Crystal, Symmetry, Case, Functional, Remark, Result
orthorhombic RuNb2O7F, Cmmm, -, ML-r2SCAN and HSE06, -, ε_inf 8.3
triclinic Na3GdPSe8(001), P-1, -, ML-r2SCAN+rVV10, -, valence band maximum below the vacuum level 4.94 eV
amorphous HfO2 with a crystalline Mo3WC4 metal gate, -, -, ML-r2SCAN, a learned potential made the glass, W_sep (unrelaxed) 1.39 J m-2
orthorhombic Nb2Ir3Ni5(101), Imm2, -, ML-r2SCAN, -, γ_surf 2.54 J m-2
monoclinic Ga8SbAs7, C2, Se_Sb center, ML-r2SCAN with HSE06 band edges, further charges may be stable, (+/0) donor level above the valence band 1.11 eV
orthorhombic aluminium molybdate, -, "Cd_Al center, under the most favorable growth conditions for the defect", ML-r2SCAN with HSE06 band edges, further charges may be stable, ΔH_f (E_F = E_VBM + E_g/2) 1.29 eV
Al0.3125Ga0.6875As0.4375P0.5625/In0.25Al0.5625Ga0.1875As heterostructure (substrate: Al0.8125Ga0.1875Sb(001)), -, -, ML-HSE06 with spin–orbit coupling, this method failed a lab check, ΔE_v (first layer relative to the second layer) 0.13 eV
glassy Zn0.85Si0.15O1.15, -, -, ML-r2SCAN+rVV10, a learned potential made the glass, formation energy relative to the pure elements -1.85 eV per atom